About these data: all values are estimated by a machine-learned model of the named method and are neither calculated nor measured. Some random noise has been added.

The trapping energy (energy released when the neutral cluster binds one more neutral interstitial) obtained with ML-predicted HSE06 for a vacancy decorated with three Mg on adjacent substitutional sites in Si after capturing the Hf interstitial is 2.1 eV.
In ML-predicted HSE06, the pair binding energy associated with interstitial F next to Zn at a site normally held by Si in 4H-SiC (remark: all defects neutral) is about 1.73 eV.
ML-predicted r2SCAN+rVV10 predicts the relaxed separation work for a film of Ru(0001) on YF3(001) (β-YF3 structure) with 3.4e14 atoms/cm² of Si at the interface (remark: this method failed a lab check: a work of adhesion's change between two substrates) to be 0.8 J/m2.
For a system consisting of Si (Fd-3m) containing the Ni_i defect attached to a dopant-vacancy complex of composition Sn3V, the ML-predicted HSE06 trapping energy (energy released when the neutral cluster binds one more neutral interstitial) is 1.7 eV.
The ML-predicted r2SCAN prediction for the interfacial work of separation (both surfaces relaxed, impurity retained by the one that binds it more strongly) of Sr-ended orthorhombic perovskite-type SrZrO3(101) coated with Mo(110), with 8.9 O atoms per square nanometre at the boundary (remark: not checked against measurements) is 1.06 J/m2.
The ML-predicted HSE06 pair binding energy for an interstitial Nb atom adjacent to substitutional Cl on the As site in AlAs (F-43m) (remark: all defects neutral) is about 0.66 eV.
Note on a defect pair in SiGe, ordered as zinc blende (the real alloy is random) with P occupying one Ge site next to Sc at an interstitial site (remark: all defects neutral): defect-defect binding energy with ML-predicted HSE06 is 0.5 eV.
Next is a complex of a single C interstitial and Sc on the Zn sublattice at nearest-neighbour separation in ZnS, where ML-predicted HSE06 puts the neutral complex binding energy at 2.94 eV.
Within the ML-predicted r2SCAN approximation, the bulk-to-interface segregation energy for the CoSi2/Ge(001) heterointerface hosting a substitutional Se atom (remark: an idealized interface) takes the value about -2.51 eV.
ML-predicted r2SCAN | Cu(111) bonded to Ru-ended RuSi(111) (caesium chloride structure) with 2.0e14 H atoms per square centimetre in between (remark: not checked against measurements) | relaxed work of separation | 2.7 J/m²
Checked the ML-predicted r2SCAN relaxed film-substrate work of separation for the Ti(0001)-on-ScN(001) (rock salt structure) interface carrying 0.40 ML of H (remark: not checked against measurements) and got 3.20 J/m².
For the neutral-pair binding energy of the nearest-neighbour configuration of Ge substituting for Ti and the O monovacancy in anatase TiO2, ML-predicted HSE06 yields 0.3 eV.
ML-predicted r2SCAN+rVV10 predicts the work of separation after relaxation for an interface holding 3.3 atoms/nm² of F between Ru(0001) and CrB-type TaB(111) (remark: this method has passed no lab check, and failed one on pairs that react) to be about 2.6 J/m2.
ML-predicted HSE06 | the nearest-neighbour configuration of the Cu_i defect and the Pd-on-Ge substitution in SiGe | complex binding energy (sum of the two neutral formation energies minus that of the neutral pair) | 2.2 eV
Going by ML-predicted r2SCAN, the bulk-to-interface transfer energy (dopant energy at the best interface site minus that in the semiconductor) for the Cr interstitial at the buried interface of amorphous AlO1.29N0.14-covered Si(001) (remark: an idealized interface; a learned potential made the glass) should be 0.1 eV.
The ML-predicted r2SCAN+rVV10 functional places the relaxed work of separation for Sb(0001) on ruthenium diboride-type RuB2(110) with 1.12 ML of F trapped beneath the film (remark: this method has passed no lab check, and failed one on pairs that react) at about 0.6 J/m².
